# Values estimated by a neural network

diamond(110) covered by Pd
functional: ML-r²SCAN with HSE06 band edges
remark: this method failed a lab check
electron injection barrier: 3.97 eV

Bi2O6Sr (P-31m), Gd substituting for Bi
functional: ML-HSE06
remark: further charges may be stable; 4f levels left out
(0/-1) level relative to the valence band maximum: 1.58 eV

Au(111)/ScN(001) stack
functional: ML-r²SCAN+rVV10 with HSE06 band edges
electron injection barrier: 0.18 eV

CrKTe4 (P4/nbm)
functional: ML-HSE06
predicted electronic band gap: 0.62 eV